Surrogate-model predictions

At the ML-predicted r²SCAN+rVV10 level, Pm-3m YZn(110) on R-3m PdCoO2(01-12) shows a work of separation per unit area of 3.23 J m⁻².

According to ML-predicted r²SCAN+rVV10, Au (111)/HfO2 (111) (baddeleyite structure) (remark: this method failed a lab check: a work of adhesion's change between two substrates) has an interface separation energy of 0.68 J m⁻².